Surrogate-model predictions

compound & theory & remark & interface separation energy [J m-2] \\
\hline
InP(100) (F-43m) on top of Cu2ZnGeTe4(001) (I-4) & ML-estimated r2SCAN+rVV10 & - & 1.6 \\
I4/mmm Pa(101) on Fm-3m YP(100) & ML-estimated r2SCAN+rVV10 & - & 1.93 \\
P-62m Pd2Si(0001) on P42/mnm ZnF2(101) & ML-estimated r2SCAN+rVV10 & this method failed a lab check: work of separation & 0.76 \\
HfMo2(110) (Fd-3m) on top of ZrO2(110) (Fm-3m) & ML-estimated r2SCAN+rVV10 & this method failed a lab check: work of separation & 2.84 \\